Surrogate-model predictions

The Cl-Cu pair (Cl_O–Cuᵢ) in α-BeO was studied in ML-predicted HSE06 hybrid DFT (remark: shallow levels aren't counted), where its acceptor level (0/−1) above Ev equals 8.5 eV. Mg on Al's site next to interstitial Li in α-Al2O3 [R-3c] was studied in surrogate HSE06 hybrid DFT (remark: shallow levels aren't counted), where its donor level (+1/0) above Ev equals 0.34 eV. The In-vacancy pair (In_Hf–V_Hf) in zircon-type HfO₄Si was studied in surrogate HSE06 hybrid DFT (remark: shallow levels aren't counted), where its acceptor level (0/−1) above Ev equals 1.28 eV. The Na-Si pair (Na_Ga–Si_Ga) in wurtzite GaN was studied in ML-predicted HSE06 hybrid DFT (remark: shallow levels aren't counted), where its donor level (+1/0) above Ev equals 0.25 eV. Within ML-estimated HSE06 hybrid DFT, the Na-Mn pair (Na_Zr–Mnᵢ) in HfO₄Zr [Pc] (chemically ordered alloy) (remark: shallow levels aren't counted) is found to have a triple acceptor level (−2/−3) above Ev of 4.28 eV. Ba on Zr's site next to interstitial Co in monoclinic ZrO2 [P21/c] was studied in ML-estimated HSE06 hybrid DFT (remark: shallow levels aren't counted), where its triple donor level (+3/+2) above Ev equals 0.96 eV. Within surrogate HSE06 hybrid DFT, Mo on La's site next to Ni on Al's site in rhombohedral LaAlO3 [R-3c] (remark: shallow levels aren't counted) is found to have a triple donor level (+3/+2) above Ev of 1.03 eV. Within estimated HSE06 hybrid DFT, B on Si's site next to Te on Si's site in 4H-SiC [P63mc] (remark: shallow levels aren't counted) is found to have a donor level (+1/0) above Ev of 2.64 eV. The O-C pair (O_Si–Cᵢ) in diamond cubic Si [Fd3̄m] was studied in ML-predicted HSE06 hybrid DFT (remark: shallow levels aren't counted), where its donor level (+1/0) above Ev equals 0.26 eV. Within surrogate HSE06 hybrid DFT, the C-Na pair (C_Hf–Naᵢ) in m-HfO₂ (remark: shallow levels aren't counted) is found to have a transition level (−3/−5) above Ev of 5.5 eV. Cl on O's site next to Li on Ga's site in β-Ga2O3 [C2/m] was studied in estimated HSE06 hybrid DFT (remark: shallow levels aren't counted), where its acceptor level (0/−1) above Ev equals 1.33 eV. The Y-Zn pair (Y_Al–Zn_Al) in wurtzite AlN was studied in ML-estimated HSE06 hybrid DFT (remark: shallow levels aren't counted), where its acceptor level (0/−1) above Ev equals 1.02 eV. Within estimated HSE06 hybrid DFT, Nb on Si's site next to P on Si's site in β-Si3N4 [P63/m] (remark: shallow levels aren't counted) is found to have a triple acceptor level (−2/−3) above Ev of 5.2 eV. Within ML-estimated HSE06 hybrid DFT, Sn on Zn's site next to interstitial N in wurtzite ZnO [P63mc] (remark: shallow levels aren't counted) is found to have a double donor level (+2/+1) above Ev of 0.46 eV. Within ML-estimated HSE06 hybrid DFT, the Fe-N pair (Feᵢ–Nᵢ) in rutile O₂Sn [P4₂/mnm] (remark: shallow levels aren't counted) is found to have a double donor level (+2/+1) above Ev of 1.28 eV. The I-P pair (I_C–P_C) in cubic diamond (C) was studied in ML-predicted HSE06 hybrid DFT (remark: shallow levels aren't counted), where its acceptor level (0/−1) above Ev equals 4.46 eV. Interstitial F next to interstitial Li in α-quartz SiO2 [P3221] was studied in estimated HSE06 hybrid DFT (remark: shallow levels aren't counted), where its transition level (0/−2) above Ev equals 7.61 eV. The H-K pair (Hᵢ–Kᵢ) in B1 MgO was studied in ML-HSE06 hybrid DFT (remark: shallow levels aren't counted), where its transition level (+2/0) above Ev equals 4.36 eV. The complex formed by boron replacing zinc and a sulfur-site vacancy in sphalerite (zinc monosulfide) was studied in ML-predicted HSE06 hybrid DFT (remark: shallow levels aren't counted), where its transition level (+3/+1) above Ev equals 1.27 eV.